Approximate values: calculated results with some random noise added.

The CBO (top layer relative to the bottom layer) for a MoSTe/WSe₂ heterobilayer, according to approximate r²SCAN+rVV10 with HSE06 band edges, is about 0.09 eV.
For the Gibbs free energy of grain boundary segregation for Ru alloyed with Te (T = 400 K), the approximate DFT-r2SCAN value is about -1.23 eV.
For a BiOBr/WSi₂N₄ heterobilayer, approximate r²SCAN+rVV10 with HSE06 band edges gives the CBO (top layer relative to the bottom layer) as about -1.40 eV.
The dopant segregation energy (interface minus Si bulk) obtained with approximate DFT-HSE06 for tin substituted for germanium or silicon at the interface of Ge grown on Si(110) (1.59×10¹⁴ cm⁻²) is -0.02 eV.
[approximate r²SCAN+rVV10 with HSE06 band edges] The VBO (bottom layer relative to the top layer) for a PbO/BiITe heterobilayer (remark: this method failed a lab check: barrier for holes) is about -0.7 eV.
Property: pairing energy (energy released on pairing) for In_Hf¹⁻ + Ti_Hf¹⁻ ⇌ (In_Hf–Ti_Hf)²⁻; system: the In–Ti complex (In_Hf–Ti_Hf) in monoclinic HfO₂; approximate DFT-HSE06 value: 0.05 eV.
For the energy of segregation from the bulk of sample 2 of silicon contacted by amorphous Pt₀.₅₀Si₀.₅₀ with the Si atom at site 1 of plane 1 (adjacent to 2 Pt and 2 Si) replaced by As, approximate r²SCAN (VASP, relaxed) yields -1.0 eV.
The pairing energy (energy released on pairing) for neutral pair from neutral constituents for the Ge–Sn complex (Ge_C–Sn_C) in diamond (C) (remark: Ge_C–Sn_C(0) may not be converged), according to approximate DFT-HSE06, is -3.9 eV.
Approximate DFT-HSE06 predicts the impurity segregation energy (interface minus bulk In₀.₅Ga₀.₅P) for Mg substituting for Ga or In at the In₀.₅Ga₀.₅P/GaAs(001) interface (1.56×10¹⁴ cm⁻²) to be -0.14 eV.
We report the approximate DFT-HSE06 metastable trap depth Ec − Et (6+/5+) for the C–Ta complex (C_O–Ta_Hf) in orthorhombic HfO₂ (Pca2₁) (remark: the host may rearrange around C_O–Ta_Hf(+5)) as about 5.0 eV.
For the unrelaxed interfacial cleavage energy of ML BiOBr/Ir(111), approximate r²SCAN+rVV10 yields about 1.2 J m-2.
For Sn migration by the interstitial mechanism in SiC (F-43m, 3C, charge +4), the approximate DFT-r2SCAN migration barrier in all three dimensions is 5.10 eV.
Next is Hf on Si's site next to Zr on Si's site in α-quartz SiO2 (P3221), where approximate DFT-HSE06 puts the pairing energy (energy released on pairing) for neutral pair from neutral constituents at -0.16 eV.
With the approximate r²SCAN+rVV10 with HSE06 band edges functional, the Schottky barrier Φn for Ag(001)/LiF(001) (rock salt structure) works out to 5.6 eV.
What does approximate HSE06 with spin–orbit coupling give for the VBO (first layer relative to the second layer) of the Ge–Si₀.₇₁₈₇₅Ge₀.₁₈₇₅Sn₀.₀₉₃₇₅ heterointerface on a (001) Ge substrate? 0.48 eV.
Turning to the NiSi/Si(111) interface, with Sc segregated at the interface (remark: this method failed its lab check), the approximate r²SCAN with HSE06 band edges Schottky barrier Φp amounts to about 0.46 eV.
